AsCrO₃ (R32, rhombohedral) | ML-DFT-r2SCAN | crystal binding energy relative to isolated atoms: 4.73 eV/atom
Mn2Co2Ni2SnGe (R-3m) | ML-DFT-r2SCAN | crystal binding energy relative to isolated atoms: 4.29 eV/atom
Rh3ScS6 (Amm2) | ML-DFT-r2SCAN | crystal binding energy relative to isolated atoms: 4.77 eV/atom
Cr₅F₂O₁₃P₄ (P1, triclinic) | ML-r2SCAN+rVV10 | crystal binding energy relative to isolated atoms: 5.31 eV/atom
BiMg₂O₆P (Pnma, orthorhombic) | ML-DFT-r2SCAN | crystal binding energy relative to isolated atoms: 5.13 eV/atom
Ge₄MnPt (P4/mmm, tetragonal) | ML-DFT-r2SCAN | crystal binding energy relative to isolated atoms: 4.16 eV/atom
LiNbO₇Rb₄Sn₂ (R3m, rhombohedral) | ML-r2SCAN+rVV10 | crystal binding energy relative to isolated atoms: 4.62 eV/atom
Cu₂S₃Zn (P6₃/mmc, hexagonal) | ML-r2SCAN+rVV10 | crystal binding energy relative to isolated atoms: 3.57 eV/atom
N₂Sr₃ (C2/m, monoclinic) | ML-DFT-r2SCAN | crystal binding energy relative to isolated atoms: 3.61 eV/atom
Mn₈PtZr₃ (R3m, rhombohedral) | ML-DFT-r2SCAN | crystal binding energy relative to isolated atoms: 4.24 eV/atom
LiBi (P4/mmm) | ML-r2SCAN+rVV10 | crystal binding energy relative to isolated atoms: 2.43 eV/atom
Sr6Zn5 (Immm) | ML-DFT-r2SCAN | crystal binding energy relative to isolated atoms: 1.78 eV/atom
K₂SbSc₇ (P-4m2, tetragonal) | ML-r2SCAN+rVV10 | crystal binding energy relative to isolated atoms: 3.51 eV/atom
Cu₄MnSn₃ (I4/mmm, tetragonal) | ML-DFT-r2SCAN | crystal binding energy relative to isolated atoms: 3.50 eV/atom
Cl₄Li₂Mg (Pbam, orthorhombic) | ML-r2SCAN+rVV10 | crystal binding energy relative to isolated atoms: 3.59 eV/atom
La₆Mg₄Pd₂ScSn₂ (P4mm, tetragonal) | ML-DFT-r2SCAN | crystal binding energy relative to isolated atoms: 3.84 eV/atom